ML-r2SCAN+rVV10 predicts that HgAs2S4 (R32) has a predicted bandgap energy of 1.6 eV.

ML-r2SCAN+rVV10 predicts that K2LiGeBr5 (Cmc21) has a predicted bandgap energy of 2.9 eV.